Surrogate-model predictions for known or invented materials:

- rubidium tetrabromopalladate(II) (space group #123): ML-r²SCAN+rVV10 effective hole mass 5.1 m0
- Co (10-10)/monolayer SnS2: ML-r²SCAN+rVV10 energy per unit area to separate the interface into unrelaxed slabs 5.77 J/m^2